crystal, space group, theory, effective mass of electrons [m0]
Zn5As3P2IrClO19, #25, ML-DFT (r2SCAN), 3.6
Ra2AsCl, #166, ML-r²SCAN+rVV10, 0.43
LiCa2EuF8, #139, ML-DFT (r2SCAN), 42
Mg9Zr6Ti5Si16N42, #12, ML-DFT (r2SCAN), 1.20